6H-SiC(0001) covered by Hf2Pd; ML-DFT (r2SCAN); energy per unit interface area: 1.21 J m⁻²
3C-SiC(110) covered by TaSi2; ML-DFT (r2SCAN); energy per unit interface area: 2.87 J m⁻²
ZnSe(001) covered by Lu; ML-DFT (r2SCAN); energy per unit interface area: -2.83 J m⁻²
ZnO(10-10) covered by MgEr; ML-DFT (r2SCAN); energy per unit interface area: -6.69 J m⁻²
TiH2 on AlSb(001); ML-DFT (r2SCAN); energy per unit interface area: 1.13 J m⁻²
InP(110) covered by ZrOs; ML-DFT (r2SCAN); energy per unit interface area: 0.28 J m⁻²
H-terminated diamond(111) covered by TiIr3; ML-DFT (r2SCAN); energy per unit interface area: 1.32 J m⁻²
O-terminated diamond(001) covered by ZrSi; ML-DFT (r2SCAN); energy per unit interface area: -4.01 J m⁻²
Cd2SeTe(001) covered by Cu2As; ML-DFT (r2SCAN); energy per unit interface area: 0.43 J m⁻²
NbRh3 on diamond(001); ML-DFT (r2SCAN); energy per unit interface area: 4.25 J m⁻²
Zn on InGaP2(110); ML-DFT (r2SCAN); energy per unit interface area: 0.55 J m⁻²
Ge(110) covered by TiSb2; ML-DFT (r2SCAN); energy per unit interface area: 0.91 J m⁻²
AlGaN2(000-1) covered by Ni4B3; ML-DFT (r2SCAN); energy per unit interface area: 1.94 J m⁻²
V2AlC on InAlP2(001); ML-DFT (r2SCAN); energy per unit interface area: 0.61 J m⁻²
N-terminated diamond(110) covered by Ga; ML-DFT (r2SCAN); energy per unit interface area: 4.83 J m⁻²
Ir2P on Ga2AsSb(001); ML-DFT (r2SCAN); energy per unit interface area: 0.70 J m⁻²
PtZn on CdSe(10-10); ML-DFT (r2SCAN); energy per unit interface area: 0.96 J m⁻²
InAlP2(001) covered by Cu2As; ML-DFT (r2SCAN); energy per unit interface area: 0.39 J m⁻²
Ta2C on AlGaAs2(001); ML-DFT (r2SCAN); energy per unit interface area: 1.30 J m⁻²
InAlAs2(110) covered by Pd2B; ML-DFT (r2SCAN); energy per unit interface area: 0.44 J m⁻²
c-BN(110) covered by Ag3Sb; ML-DFT (r2SCAN); energy per unit interface area: 3.58 J m⁻²
ZrOs on AlGaN2(10-10); ML-DFT (r2SCAN); energy per unit interface area: 0.86 J m⁻²
InAlAs2(001) covered by MgB2; ML-DFT (r2SCAN); energy per unit interface area: 0.69 J m⁻²
β-Ga2O3(100) covered by MoSi2; ML-DFT (r2SCAN); energy per unit interface area: 1.00 J m⁻²